None of the values below was calculated or measured; each is a machine-learned estimate of what the named method would yield. Some random noise has been added.

The ML-estimated r²SCAN+rVV10 relaxed work of adhesion for Mo (110) on Pd-ended PdCoO2 (0001) with 7.3 boron atoms per square nanometre trapped beneath the film (remark: this method has passed no lab check, and failed one on pairs that react) is about 5.5 J m⁻².
For corundum-type Al2O3 (11-20) coated with Nb (110), with 0.60 ML of oxygen at the boundary (remark: not checked against measurements), the ML-estimated r2SCAN work of separation is 2.19 J m⁻².
Modelling the Ag (111)/MoB (112) interface after the addition of 7.8e14 chlorine atoms per square centimetre (remark: not checked against measurements) with ML-estimated r2SCAN, one finds that the interfacial work of separation (both surfaces relaxed, impurity retained by the one that binds it more strongly) is 0.26 J m⁻².
Modelling the Rh (001)-on-PdCoO2 (01-12) interface carrying 0.58 ML of silicon (remark: this method has passed no lab check, and failed one on pairs that react) with ML-estimated r²SCAN+rVV10, one finds that the relaxed work of separation is about 2.71 J m⁻².
